Estimates from a network trained on simulations for known or invented materials:

According to ML-r²SCAN+U, Sr2MoO4 in I4/mmm has a G-modulus of 71 GPa. According to ML-DFT-r2SCAN, the copper scandium oxide CuSc2O4 in P-1 has a static relative permittivity of 16.6. At the ML-HSE06 + spin-orbit coupling level, In0.5Ga0.5As/In0.5625Ga0.4375As0.8125P0.1875 on Al0.5Ga0.5Sb(001) (remark: this method failed a lab check) shows a valence band discontinuity ΔEv (positive if higher in In0.5Ga0.5As) of 0.04 eV. At the ML-r²SCAN+rVV10 level, bilayer LiClO2 (remark: this method failed a lab check) shows a reversible work of separation per unit interface area of 0.285 J m⁻².